formula  theory  remark  result
interface of Ge with In0.3125Al0.3125Ga0.375As, (110) orientation, at the in-plane lattice constant of Ge  ML-HSE06 with spin–orbit coupling  this method failed a lab check  Ev(Ge) - Ev(In0.3125Al0.3125Ga0.375As) 0.60 eV
interface of Al0.5In0.5As with In0.8125Ga0.1875As0.875Sb0.125, (001) orientation, at the in-plane lattice constant of InAs  ML-HSE06 with spin–orbit coupling  this method failed a lab check  Ev(In0.5Al0.5As) - Ev(In0.8125Ga0.1875As0.875Sb0.125) -0.25 eV
interface of Ga0.9375In0.0625Sb with Al0.1875In0.8125As, (001) orientation, at the in-plane lattice constant of InAs  ML-HSE06 with spin–orbit coupling  this method failed a lab check  Ev(In0.0625Ga0.9375Sb) - Ev(In0.8125Al0.1875As) 0.69 eV
interface of AlAs with In0.625Al0.125Ga0.25As, (001) orientation, at the in-plane lattice constant of GaSb  ML-HSE06 with spin–orbit coupling  this method failed a lab check  Ev(AlAs) - Ev(In0.625Al0.125Ga0.25As) -0.24 eV
interface of Ga0.0625In0.9375As with Mg0.6875Hg0.3125Se, (110) orientation, at the in-plane lattice constant of Zn0.3125Mg0.6875Te  ML-HSE06 with spin–orbit coupling  this method failed a lab check  Ev(In0.9375Ga0.0625As) - Ev(Hg0.3125Mg0.6875Se) 0.99 eV
interface of InAs with AlSb0.375As0.625, (001) orientation, at the in-plane lattice constant of InAs  ML-HSE06 with spin–orbit coupling  this method failed a lab check  Ev(InAs) - Ev(AlAs0.625Sb0.375) -0.03 eV
interface of In0.6875Ga0.3125As0.5625Sb0.4375 with Al0.9375Ga0.0625As0.375Sb0.625, (001) orientation, at the in-plane lattice constant of In0.25Al0.75Sb  ML-HSE06 with spin–orbit coupling  this method failed a lab check  Ev(In0.6875Ga0.3125As0.5625Sb0.4375) - Ev(Al0.9375Ga0.0625As0.375Sb0.625) 0.19 eV
GaAs/ZnTe on ZnTe(110)  ML-HSE06 with spin–orbit coupling  this method failed a lab check  Ev(GaAs) - Ev(ZnTe) 0.35 eV
Al0.0625Ga0.9375As0.8125Sb0.1875/GaAs0.6875P0.3125 on GaAs(001)  ML-HSE06 with spin–orbit coupling  this method failed a lab check  Ev(Al0.0625Ga0.9375As0.8125Sb0.1875) - Ev(GaAs0.6875P0.3125) 0.36 eV
interface of GaSb0.875As0.125 with In0.25Al0.75As0.375Sb0.625, (001) orientation, at the in-plane lattice constant of InP  ML-HSE06 with spin–orbit coupling  this method failed a lab check  Ev(GaAs0.125Sb0.875) - Ev(In0.25Al0.75As0.375Sb0.625) 0.47 eV
interface of Ga0.75In0.25As with AlSb0.875As0.125, (001) orientation, at the in-plane lattice constant of In0.125Ga0.875As  ML-HSE06 with spin–orbit coupling  this method failed a lab check  Ev(In0.25Ga0.75As) - Ev(AlAs0.125Sb0.875) -0.51 eV
interface of Ge0.09375Si0.90625 with Si, (110) orientation, at the in-plane lattice constant of Si  ML-HSE06 with spin–orbit coupling  this method failed a lab check  Ev(Si0.90625Ge0.09375) - Ev(Si) 0.10 eV
interface of Ge0.40625Si0.59375 with AlSb0.1875As0.8125, (001) orientation, at the in-plane lattice constant of Ge  ML-HSE06 with spin–orbit coupling  this method failed a lab check  Ev(Si0.59375Ge0.40625) - Ev(AlAs0.8125Sb0.1875) 0.41 eV
interface of Hg0.3125Zn0.4375Cd0.25Se0.625Te0.375 with InAs, (001) orientation, at the in-plane lattice constant of InAs  ML-HSE06 with spin–orbit coupling  this method failed a lab check  Ev(Hg0.3125Zn0.4375Cd0.25Se0.625Te0.375) - Ev(InAs) -0.18 eV
Zn0.5625Mg0.4375Se/Cd0.3125Mg0.6875S on ZnSe(001)  ML-HSE06 with spin–orbit coupling  this method failed a lab check  Ev(Zn0.5625Mg0.4375Se) - Ev(Cd0.3125Mg0.6875S) 0.90 eV
interface of AlP0.4375As0.5625 with AlSb, (001) orientation, at the in-plane lattice constant of AlAs  ML-HSE06 with spin–orbit coupling  this method failed a lab check  Ev(AlAs0.5625P0.4375) - Ev(AlSb) -1.38 eV
interface of In0.25Al0.75As0.3125Sb0.6875 with In0.3125Ga0.6875As0.875P0.125, (001) orientation, at the in-plane lattice constant of GaSb  ML-HSE06 with spin–orbit coupling  this method failed a lab check  Ev(In0.25Al0.75As0.3125Sb0.6875) - Ev(In0.3125Ga0.6875As0.875P0.125) -0.09 eV
interface of Ga0.25In0.75As with Ga0.25Al0.75As, (110) orientation, at the in-plane lattice constant of InP  ML-HSE06 with spin–orbit coupling  this method failed a lab check  Ev(In0.75Ga0.25As) - Ev(Al0.75Ga0.25As) 0.36 eV
interface of Mg0.125Cd0.1875Zn0.6875O with In0.0625Al0.25Ga0.6875N, (0001) orientation, at the in-plane lattice constant of ZnO  ML-HSE06 with spin–orbit coupling  this method failed a lab check  Ev(Mg0.125Cd0.1875Zn0.6875O) - Ev(In0.0625Al0.25Ga0.6875N) 0.12 eV
interface of In0.9375Ga0.0625As0.5P0.4375Sb0.0625 with Ga0.9375In0.0625Sb, (001) orientation, at the in-plane lattice constant of InAs  ML-HSE06 with spin–orbit coupling  this method failed a lab check  Ev(In0.9375Ga0.0625As0.5P0.4375Sb0.0625) - Ev(In0.0625Ga0.9375Sb) -0.64 eV
interface of AlP0.3125As0.6875 with In0.4375Ga0.5625As0.8125P0.1875, (001) orientation, at the in-plane lattice constant of GaAs  ML-HSE06 with spin–orbit coupling  this method failed a lab check  Ev(AlAs0.6875P0.3125) - Ev(In0.4375Ga0.5625As0.8125P0.1875) -0.73 eV
interface of Ga0.875In0.125As with Cd0.3125Zn0.6875S, (001) orientation, at the in-plane lattice constant of GaAs  ML-HSE06 with spin–orbit coupling  this method failed a lab check  Ev(In0.125Ga0.875As) - Ev(Zn0.6875Cd0.3125S) 1.46 eV
In0.125Al0.875As0.6875Sb0.3125/Al0.625Ga0.375As0.5625P0.4375 on Cd0.375Mg0.625S(001)  ML-HSE06 with spin–orbit coupling  this method failed a lab check  Ev(In0.125Al0.875As0.6875Sb0.3125) - Ev(Al0.625Ga0.375As0.5625P0.4375) 0.52 eV
interface of In0.1875Al0.8125As0.9375P0.0625 with GaP, (001) orientation, at the in-plane lattice constant of GaAs  ML-HSE06 with spin–orbit coupling  this method failed a lab check  Ev(In0.1875Al0.8125As0.9375P0.0625) - Ev(GaP) -0.13 eV